## bilayer CdSeO3(H2O)
ML-r2SCAN+rVV10 results
remark: this method failed a lab check
work of adhesion (W$_{ad}$): 0.256 J m⁻²

## NdTeI (P3m1, No. 156)
ML-r2SCAN+rVV10 results
average lattice thermal conductivity κ$_{L}$ at 300 K without isotope scattering (Boltzmann transport equation, r2SCAN): 2.53 W m⁻¹ K⁻¹

## LuSn/amorphous HfO$_{2}$ stack
ML-r²SCAN results
remark: a learned potential made the glass; this method failed a lab check
effective work function: 3.32 eV

## Mg$_{8}$Zn$_{3}$Ga$_{9}$Sn$_{4}$ (P-6, No. 174)
ML-r²SCAN results
compression modulus: 55 GPa

## GeSi$_{2}$Te$_{4}$SeS (I2$_{1}$2$_{1}$2$_{1}$, No. 24), paired S-on-Si and Si-on-S antisites, charge: 0
ML-r²SCAN results
E$_{f}$ (close antisite pair): 3.47 eV

## LuMg(110) (Pm-3m)/NaBr(100) (Fm-3m)
ML-r2SCAN+rVV10 with HSE06 band edges results
remark: this method failed a lab check
n-SBH: 0.79 eV

## Mo$_{2}$W (Pbcn, No. 60), (310) face
ML-r²SCAN results
electron work function: 4.30 eV

## La3Nb2Ag4Au2 (P-1)
ML-r²SCAN results
predicted E$_{gap}$: 0.00 eV

## TiW$_{15}$Mn$_{48}$ (Fmm2, No. 42)
ML-r²SCAN results
predicted E$_{gap}$: 0.00 eV

## a-Si$_{30.9}$Ta$_{5.5}$O$_{40.1}$N$_{23.6}$
ML-HSE06 results
remark: a learned potential made the glass
predicted gap with tail states: 3.32 eV

## R-3 BaSnF6(10-10) on P63/mmc PtSn(10-10)
ML-r2SCAN+rVV10 results
remark: this method failed a lab check
ideal work of separation (W$_{sep}$): 0.45 J m⁻²

## PbSnO$_{3}$/La$_{0.5}$Bi$_{0.5}$In$_{0.5}$Lu$_{0.5}$O$_{3}$ interface, coherently strained to (001)-oriented La$_{0.5}$Y$_{0.5}$ScO$_{3}$
an ML model of a dielectric-dependent hybrid + spin-orbit coupling results
remark: this method failed a lab check
CBO (La$_{0.5}$Bi$_{0.5}$In$_{0.5}$Lu$_{0.5}$O$_{3}$ relative to PbSnO$_{3}$): 1.29 eV

## Ra$_{3}$Mn$_{2}$O$_{8}$ (R-3m, No. 166), (0001) face
an ML model of the study of adsorption in HSE06 (starting from r2SCAN's structures) results
OH adsorption energy (HSE06): 1.51 eV

## Ta$_{3}$Sc$_{3}$N$_{8}$ (Pmmn, No. 59), (010) face
ML-r²SCAN results
valence band maximum below the vacuum level: 4.69 eV

## Rh(Sr) alloy at 600 K
ML-r²SCAN results
ΔG$_{seg}$ at grain boundaries: -1.84 eV

## Cu$_{15}$Si$_{4}$(100) (I-43d)/PtSn$_{2}$(111) (Fm-3m) junction
ML-r2SCAN+rVV10 results
remark: this method failed a lab check
ideal work of separation (W$_{sep}$): 1.81 J m⁻²